# Predictions of a model fitted to DFT for materials that may not exist (not first-principles results)

formula & symmetry & theory & Debye temperature [K] \\
\hline
PbZnTb & P6$_{3}$mc, no. 186 & ML-DFT-r2SCAN & 240 \\
Sn$_{6}$Na & Cmcm, no. 63 & ML-DFT-r2SCAN & 191 \\